Output of a DFT surrogate for known or invented materials (not first-principles results).

We ran ML-r2SCAN+rVV10 on a Nb₂ScO₆(010) slab (space group P2₁/c, #14) and found that its γ_surf is 1.2 J/m². We ran ML-DFT (r2SCAN) on a RhReHf₂(101) slab (space group P4/mmm, #123) and found that its γ_surf is 2.7 J/m². We ran ML-DFT (r2SCAN) on a ZnScB(210) slab (space group Pnma, #62) and found that its γ_surf is 1.6 J/m². When the (100) surface of Y2ZnIn3 (space group Cm) is calculated with ML-DFT (r2SCAN), the γ_surf is 1.0 J/m².